GaSb/InAlAs (In fraction 0.375) heterojunction, coherently strained to (001)-oriented In$_{0.4375}$Ga$_{0.5625}$Sb
functional: ML-HSE06 + spin-orbit coupling
remark: this method failed a lab check
E$_v$(GaSb) - E$_v$(In$_{0.375}$Al$_{0.625}$As): 0.59 eV